Within ML-r2SCAN, the (10-3) surface of Sr2Ca4Mn3Nb3O18 in P-1 is found to have a r²SCAN ΔE$_{ads}$(S) of -0.46 eV.
Within ML-r²SCAN+rVV10, amorphous Co69Hf31 oxide (remark: a learned potential made the glass) is found to have a Young's modulus of 120 GPa.
Within ML-HSEsol, HgCdSr$_{2}$Te$_{4}$ in I$\bar{4}$2m is found to have a static dielectric constant ε$_{0}$ of 15.3.
Within ML-r²SCAN+rVV10, C$_{9}$H$_{11}$BrSc$_{2}$O$_{10}$ in Cmcm is found to have a m$_{h}$ of 5.0 m0.